Estimated by a model fitted to DFT

ML-HSE06 run on HfO₂ (hafnium oxide) (space group Pca2₁), La–Nb defect pair (La(Hf)–Nb(Hf)) finished: binding energy of the complex (positive = bound) for La(Hf)⁻¹ + Nb(Hf)⁺¹ → (La(Hf)-Nb(Hf))⁰ = 0.36 eV